A fitted model's guesses for real and hypothetical materials (not first-principles results).

TaBa on amorphous ZrO2 by ML-DFT-r2SCAN (remark: a learned potential made the glass) => unrelaxed work of separation 2.62 J/m²
crystalline Ta3RhN4/a-HfSiO4 by ML-DFT-r2SCAN (remark: a learned potential made the glass) => unrelaxed work of separation 0.77 J/m²
Pb3Ir on amorphous SiO2 by ML-DFT-r2SCAN (remark: a learned potential made the glass) => unrelaxed work of separation 0.06 J/m²
crystalline Ti3ReN4/a-ZrO2, interfacial oxygen 2 nm⁻² by ML-DFT-r2SCAN (remark: a learned potential made the glass) => unrelaxed work of separation 3.72 J/m²
Ru3Bi on amorphous HfO2 with 4.5 O/nm² between them by ML-DFT-r2SCAN (remark: a learned potential made the glass) => unrelaxed work of separation 1.79 J/m²
LaSn/a-SiO2 by ML-DFT-r2SCAN (remark: a learned potential made the glass) => unrelaxed work of separation 1.71 J/m²
Au3Hf/a-HfO2, interfacial oxygen 7 nm⁻² by ML-DFT-r2SCAN (remark: a learned potential made the glass) => unrelaxed work of separation 4.40 J/m²
crystalline ruthenium nitride/a-ZrO2, interfacial oxygen 2 nm⁻² by ML-DFT-r2SCAN (remark: a learned potential made the glass) => unrelaxed work of separation 2.70 J/m²
crystalline TaTc on amorphous ZrO2 by ML-DFT-r2SCAN (remark: a learned potential made the glass) => unrelaxed work of separation 3.31 J/m²
BiPb/a-Al2O3 by ML-DFT-r2SCAN (remark: a learned potential made the glass) => unrelaxed work of separation 0.23 J/m²
crystalline WZr on amorphous Al2O3 with 7 O/nm² between them by ML-DFT-r2SCAN (remark: a learned potential made the glass) => unrelaxed work of separation 2.47 J/m²
W3Si on amorphous Al2O3 by ML-DFT-r2SCAN (remark: a learned potential made the glass) => unrelaxed work of separation 1.56 J/m²
titanium nitride/a-Al2O3 by ML-DFT-r2SCAN (remark: a learned potential made the glass) => unrelaxed work of separation 1.63 J/m²
Ag3Zr on amorphous Al2O3 by ML-DFT-r2SCAN (remark: a learned potential made the glass) => unrelaxed work of separation 0.94 J/m²
Lu3Pd/a-ZrO2 by ML-DFT-r2SCAN (remark: a learned potential made the glass) => unrelaxed work of separation 4.58 J/m²
Sn3Y/a-ZrO2 by ML-DFT-r2SCAN (remark: a learned potential made the glass) => unrelaxed work of separation 1.57 J/m²